{"formula": "rhombohedral La4Ti3O12(10-14) covered by hexagonal PtSn(10-11)", "xc": "ML-r²SCAN+rVV10", "remark": "this method failed a lab check", "interfacial work of separation [J m-2]": 1.22}
{"formula": "rhombohedral potassium lutetium sulfide (10-14)/monoclinic Bi2In4S9(001) interface, fit 2", "xc": "ML-r²SCAN+rVV10 with HSE06 band edges", "valence band offset E_v(film) − E_v(substrate) [eV]": 0.02}
{"formula": "Rb4Ba2SnP4", "sg": "Cc, no. 9", "xc": "ML-HSEsol", "formation enthalpy [eV atom⁻¹]": -0.66}
{"formula": "amorphous Al0.5La0.32Ti0.18O1.59", "xc": "ML-r²SCAN+rVV10", "remark": "a learned potential made the glass", "elastic modulus (E) [GPa]": 103}
{"formula": "amorphous S0.77Ge0.13Ga0.1", "xc": "ML-DFT-HSE06", "remark": "a learned potential made the glass", "estimated E_g excluding tail states [eV]": 2.67}
{"formula": "amorphous W41As30Se24Te5", "xc": "ML-r²SCAN with HSE06's shift", "remark": "a learned potential made the glass; this method failed a lab check", "estimated E_g (Tauc) [eV]": 1.87}
{"formula": "Ti2CCl2/MoSSe monolayer (Se side down) contact", "xc": "ML-r²SCAN+rVV10 with HSE06 band edges", "remark": "this method failed a lab check", "n-type barrier height [eV]": 1.10}
{"formula": "NaAcOBr2", "sg": "P-1, no. 2", "xc": "ML-DFT-r2SCAN", "m_h* [mₑ]": 4.9}
{"formula": "LaPb3 in contact with 6H-SiC(0001)", "xc": "ML-r²SCAN with HSE06 band edges", "remark": "this method failed a lab check", "n-type barrier height [eV]": 1.11}
{"formula": "rhombohedral yttrium oxyfluoride (0001)/rhombohedral Sb2Te2Se(0001) interface", "xc": "ML-r²SCAN+rVV10 with HSE06 band edges", "valence band offset E_v(film) − E_v(substrate) [eV]": -2.76}
{"formula": "Mg5Ag4Zn", "sg": "P4/mmm, no. 123", "xc": "ML-DFT-r2SCAN", "plasma energy [eV]": 7.73}
{"formula": "BaMg2P2", "sg": "I4/mmm", "case": "(001) surface, from the bulk band edges", "xc": "ML-DFT-HSE06", "valence band maximum below the vacuum level [eV]": 2.14}
{"formula": "amorphous Sb0.68Si0.32", "xc": "ML-r²SCAN+rVV10", "remark": "a learned potential made the glass", "ρ [g/cm3]": 5.19}
{"formula": "crystalline Pt3SnN4 on amorphous HfO2", "xc": "ML-DFT-r2SCAN", "remark": "a learned potential made the glass", "unrelaxed W_sep [J m-2]": 1.58}
{"formula": "(01-18)-oriented LiLuTi2O6 surface", "sg": "R3, no. 146", "xc": "ML-r²SCAN+D4", "valence band maximum below the vacuum level [eV]": 6.81}
{"formula": "junction between germanium and GaAs0.125P0.625Sb0.25, coherently strained to (001)-oriented Si0.5Ge0.5", "xc": "ML-HSE06 + SOC", "remark": "this method failed a lab check", "conduction band offset E_c(second layer) − E_c(first layer) [eV]": 0.16}